Surrogate-model predictions (not first-principles results).

| compound | symmetry | system | theory | work function [eV] |
|---|---|---|---|---|
| Ca4TaO4 | P4/nmm | (001) surface | ML-r²SCAN | 2.55 |
| (101)-oriented Ba3La6In11Au3 surface | No. 1 | - | ML-r²SCAN | 3.08 |